Surrogate-model predictions

Formula & Theory & Remark & Separation work [J/m2] \\
\hline
Cr3C2(001) (Pnma)/ZnTe(110) (F-43m) & ML-estimated r2SCAN+rVV10 & this method failed a lab check: work of separation & 1.9 \\
FeAl3Si2(100) (Pbcn)/ThGe(100) (Fm-3m) & ML-estimated r2SCAN+rVV10 & - & 1.8 \\
FeB(001) (Pnma)/GdGaO3(001) (Pnma) & ML-estimated r2SCAN+rVV10 & this method failed a lab check: work of separation & 2.3 \\
Fm-3m CoSi2(111) on C2/m CoGe(100) & ML-estimated r2SCAN+rVV10 & - & 2.7 \\
ScSb(100) (Fm-3m)/TeO2(101) (P4_12_12) & ML-estimated r2SCAN+rVV10 & this method failed a lab check: work of separation & 1.1 \\
ScF3(100) (Pm-3m)/BeS(110) (F-43m) & ML-estimated r2SCAN+rVV10 & - & 0.8 \\
LaTe(100) (Fm-3m)/InGaAs2(100) (P-4m2) [zincblende (110)] & ML-estimated r2SCAN+rVV10 & this method failed a lab check: work of separation & 1 \\
P6/mmm SrPd5(10-10) on Fm-3m TaN(100) & ML-estimated r2SCAN+rVV10 & - & 3.1 \\
P4/mmm CoPt(001) on Im-3m W(110) & ML-estimated r2SCAN+rVV10 & - & 6.1 \\
ThP(100) (Fm-3m)/Sr2Nb2O7(010) (Cmc2_1) & ML-estimated r2SCAN+rVV10 & this method failed a lab check: work of separation & 1.2 \\
Ir(111) (Fm-3m)/Ni3C(10-14) (R-3c) & ML-estimated r2SCAN+rVV10 & - & 4.4 \\
Bi2In4S9(100) (P2_1/m)/CuAlSe2(110) (I-42d) & ML-estimated r2SCAN+rVV10 & - & 0.5 \\